Formula & Symmetry & Method & 633 nm reflectance [%] \\
\hline
Zr2MgAg2 intermetallic & P4/mbm, tetragonal & ML-DFT (r2SCAN) & 57.2 \\
In6Al2Sn intermetallic & C2/m, monoclinic & ML-DFT (r2SCAN) & 88.7 \\
Ag4In2Al5 intermetallic & Immm, orthorhombic & ML-DFT (r2SCAN) & 76.9 \\
LaOsSi4 (lanthanum osmium silicide) & Pbam, orthorhombic & ML-DFT (r2SCAN) & 47.9 \\
CaLa7MgP2N10 & P-3m1, trigonal & ML-DFT (r2SCAN) & 19.1 \\
Pd5RuMn4 intermetallic & P4/mmm, tetragonal & ML-DFT (r2SCAN) & 62.2 \\
Ti3W2B4 (titanium tungsten boride) & Immm, orthorhombic & ML-DFT (r2SCAN) & 52.9 \\
NbRuPd intermetallic & C2/c, monoclinic & ML-DFT (r2SCAN) & 61.6 \\
Ca21Mg14TaAl intermetallic & Imm2, orthorhombic & ML-DFT (r2SCAN) & 71.3 \\
NiYPt4Sn2 intermetallic & P-6m2, hexagonal & ML-DFT (r2SCAN) & 55.3 \\
Th4CoGaN2 (thorium cobalt gallium nitride) & P-6m2, hexagonal & ML-DFT (r2SCAN) & 58.0 \\
Zr2MnPd & P4/mmm & ML-DFT (r2SCAN) & 58.8 \\
TaMn4Pt intermetallic & F-43m, cubic & ML-DFT (r2SCAN) & 61.0 \\
La7GeBi2Mg2 & I4/mmm, tetragonal & ML-r2SCAN+rVV10 & 49.3 \\
Cs6Ac3SnO14 (cesium actinium tin oxide) & Cmc2_1, orthorhombic & ML-DFT (r2SCAN) & 6.5 \\
ZrRu & Pm-3m & ML-DFT (r2SCAN) & 53.2 \\